Estimated by a model fitted to DFT

NbRh3(100) deposited on Bi2Te3(0001) / surrogate r²SCAN+rVV10 (remark: this method failed a lab check: work of separation) / work of separation: 2.57 J/m²